Source of all values: a machine-learned model estimating the named method's output, not calculations or measurements. Some random noise has been added.

The surrogate HSE06 result for the binding energy Eb (neutral pair from neutral constituents, positive if bound) of Hf on Sn's site next to Ta on Sn's site in alpha-SnO (P4/nmm) is about -0.03 eV.
We report the surrogate HSE06 binding energy of the complex (positive = bound) for neutral pair from neutral constituents for a vacancy of O next to interstitial Ni in tetragonal SrTiO3 (I4/mcm) as about 1.1 eV.
The table lists the surrogate HSE06 binding energy (positive if they attract) (between neutral defects) for Co on Si's site next to Zr on Si's site in zinc-blende SiGe (F-43m, an ordered alloy) as about 1.1 eV.
The surrogate HSE06 result for the binding energy (positive if they attract) (between neutral defects) of the Fe-Ca pair ($\mathrm{Fe_{i}}$–$\mathrm{Ca_{Si}}$) in diamond cubic silicon is 2.3 eV.
The relaxed work of separation obtained with surrogate r2SCAN for Ti (0001)/YF3 (001) (β-YF3 type) with 8.0 Zr atoms per square nanometre between film and substrate (remark: not checked against measurements) is about 1.1 J/m2.
What does surrogate r2SCAN+rVV10 give for the work of separation after relaxation of Pt-terminated PtCoO2 (0001) (delafossite type) coated with Fe (110), with 4.4 atoms/nm² of S at the boundary (remark: this method has passed no lab check, and failed one on pairs that react)? 3.6 J/m2.
Within surrogate HSE06, the Eb for neutral pair from neutral constituents (positive = bound) for the gold-manganese pair (Auᵢ–Mnᵢ) in zinc-blende Si₀.₅Ge₀.₅ (F4̄3m, #216, modeled as an ordered alloy) comes to about 0.7 eV.
Note that the surrogate r2SCAN interface segregation energy (lowest-energy interface site minus semiconductor bulk site) for N at an interstitial site at the boundary between Ge (100) and a film of Lu3Si5 (AlB2 type with ordered vacancies) (remark: an idealized interface) is -3.2 eV.
For reference, the surrogate r2SCAN interface segregation energy for an interstitial C atom at the boundary between Ge (111) and a film of Pt (remark: an idealized interface) is about -2.0 eV.
Entry for an extra Hf atom between lattice sites at the plane of contact between Pt3Si and Ge (100) (remark: an idealized interface): surrogate r2SCAN best-site segregation energy = -2.5 eV.
For a vacancy of Si next to Cr on Si's site in diamond cubic Si (Fd-3m), the surrogate HSE06 E_b (neutral pair from neutral constituents, energy released on pairing) is 2.4 eV.
Question: For the S–Hf complex (S_{O}–Hf_{i}) in baddeleyite (zirconia), what is the pairing energy (neutral pair from neutral constituents, energy released on pairing) in surrogate HSE06? Answer: -0.1 eV.
Using surrogate r2SCAN, we find that the segregation energy (energy change on moving the dopant from inside the semiconductor to its most stable interface site) for a single Sn atom replacing Ge located at the Ge (100)/CaGe boundary (remark: an idealized interface) is -0.2 eV.
For reference, the surrogate HSE06 association energy (> 0 is attractive) for neutral defects for F on Si's site next to Te on Si's site in diamond cubic Si (Fd-3m) is 2.2 eV.
For a system consisting of an interface between LaC2 and Si (100) containing one Al atom in an interstitial position (remark: an idealized interface), the surrogate r2SCAN bulk-to-interface transfer energy (dopant energy at the best interface site minus that in the semiconductor) is -1.8 eV.
Property: relaxed work of separation; system: Au (111) deposited over an amount of S equivalent to 0.67 ML on TiSi2 (010) (C49 structure) (remark: this method has passed no lab check, and failed one on pairs that react); surrogate r2SCAN+rVV10 value: 0.21 J/m2.
